Wherever a method is named below, the value is a machine-learned estimate of what it would give, not a calculation or measurement. Some random noise has been added.

For C at an interstitial site attached to the SnV cluster in Ge (Fd-3m) (remark: all defects neutral), the estimated HSE06 interstitial trapping energy is 4.5 eV.
For silicon with one Zn atom in an interstitial position sitting right next to Ag on the Si sublattice, the estimated HSE06 pair binding energy (neutral charge states, negative if unbound) is 2.3 eV.
The estimated HSE06 prediction for the total neutral-cluster binding energy of the Se2Ga2V complex in Ge (Fd-3m) is 5.5 eV.
The short answer is that the estimated HSE06 neutral-state binding energy for Co at an interstitial site directly beside Te on the O sublattice in Y2O3 (Ia-3) is about 0.5 eV.
For a single O interstitial held at the BiV cluster in germanium, estimated HSE06 gives the sequential binding energy (energy with which the preformed neutral cluster holds one further neutral interstitial) as 1.8 eV.
The work of separation that estimated r2SCAN assigns to a layer of Ni(111) on a substrate of LaInO3(100) (orthorhombic perovskite structure) with Zr impurities at 5.3e14 cm⁻² sandwiched between them (remark: not checked against measurements) is 2.3 J/m2.
For a single Hf atom replacing Si immediately neighbouring an interstitial Na atom in SiGe, estimated HSE06 gives the pair dissociation energy (energy needed to split the neutral pair into isolated neutral defects) as 0.9 eV.
Our estimated r2SCAN estimate of the segregation energy (final minus initial energy as the dopant leaves the semiconductor interior for the best interface site) for an extra Co atom between lattice sites at the interface that Si(001) forms with Gd (hcp) (remark: an idealized interface) is -2.6 eV.
